{"compound": "Sr2LaTa3C2N10", "space_group": "C2/c", "method": "ML-r²SCAN", "hole mass [m_e]": 1.9}
{"compound": "C10H6Cl2N2Se2", "space_group": "P-1", "method": "ML-r2SCAN+rVV10", "hole mass [m_e]": 4}
{"compound": "BaCaBiSbO6", "space_group": "Ccc2", "method": "ML-r²SCAN", "hole mass [m_e]": 2.3}
{"compound": "H2PbTa2O7", "space_group": "I4/mmm", "method": "ML-r²SCAN", "hole mass [m_e]": 1.5}
{"compound": "Cs2SrI2Cl2", "space_group": "P-1", "method": "ML-r2SCAN+rVV10", "hole mass [m_e]": 4}
{"compound": "Ba2GdO3Br", "space_group": "P4/nmm", "method": "ML-r²SCAN", "hole mass [m_e]": 2.1}
{"compound": "Ca2Te2O7", "space_group": "Cm", "method": "ML-r²SCAN", "hole mass [m_e]": 3}
{"compound": "Li2PaS3", "space_group": "C2/m", "method": "ML-r²SCAN", "hole mass [m_e]": 24}
{"compound": "C17H20O2", "space_group": "Pnma", "method": "ML-r²SCAN", "hole mass [m_e]": 10}
{"compound": "Ba2PbUS6", "space_group": "R3", "method": "ML-r2SCAN+rVV10", "hole mass [m_e]": 1.3}
{"compound": "Sr5SnTe6", "space_group": "P1", "method": "ML-r2SCAN+rVV10", "hole mass [m_e]": 1.7}
{"compound": "HgPu(PO4)2", "space_group": "C2/m", "method": "ML-r²SCAN", "hole mass [m_e]": 6}
{"compound": "MgHf4O9", "space_group": "I-43m", "method": "ML-r²SCAN", "hole mass [m_e]": 3}
{"compound": "C6H7K2NO9S", "space_group": "P-1", "method": "ML-r2SCAN+rVV10", "hole mass [m_e]": 16}
{"compound": "CaTcN3", "space_group": "C2/c", "method": "ML-r²SCAN", "hole mass [m_e]": 3.2}
{"compound": "GdSb2O4I", "space_group": "P4/mmm", "method": "ML-r²SCAN", "hole mass [m_e]": 0.6}